Q: What does ML-RPBE give for the (001) face of RhCoLa in P4_2/mmc?
A: The adsorption energy of atomic hydrogen at the GGA-RPBE level is -0.45 eV.

Task: estimate the ML-r²SCAN result for AuAl3 in R-3m.
Answer: estimated band gap Eg 0.00 eV

Q: What does ML-r²SCAN give for the point defect V_N⁰ in Ga2Zr5N3 in R-3m (N-rich)?
A: The energy of formation is 3.98 eV.

Q: What does ML-r²SCAN give for amorphous SiO2/HfO2 with an oxide layer of 50% Na and 50% In, at 3.6×10¹⁴ cations/cm² (remark: a learned potential made the glass; this method failed a lab check; the HfO2 is largely crystalline)?
A: The threshold voltage shift ΔVth is -0.987 V.

Q: What does ML-r²SCAN give for Ti8Pt7Al15 in Imm2?
A: The shear modulus is 83 GPa.

Q: What does ML-r²SCAN give for CsH2PO4 in P21/m?
A: The average electron effective mass is 0.47 m_e.

Q: What does ML-r2SCAN with HSE06 band edges give for Ra vacancy in RaAl4O7 in C2/c (in the growth that favours it most) (remark: further charges may be stable)?
A: The formation energy (EF = Eg/2) is 2.15 eV.

Q: What does ML-r²SCAN give for the (0001) surface of Ba3Rh17Al10 in P-3m1?
A: The vacuum work function is 2.27 eV.

Q: What does ML-r2SCAN+rVV10 with HSE06 band edges give for ZrCl2(0001) (R3m) contacted by V2AlC(0001) (P6_3/mmc) (remark: this method failed a lab check)?
A: The n-type Schottky barrier is 1.02 eV.

Task: estimate the ML-r²SCAN result for Sr10O(AsO4)6 in P-6.
Answer: average electron effective mass 0.60 m_e

Q: What does ML-r2SCAN+rVV10 with HSE06 band edges give for a Rh(111) coating on scheelite-structured LiYF4(101)?
A: The n-type Schottky barrier is 4.65 eV.

Task: estimate the ML-r²SCAN result for the (100) surface of Na10O3Br4 in I4/mmm (from the bulk band edges).
Answer: E_vac − E_VBM 3.98 eV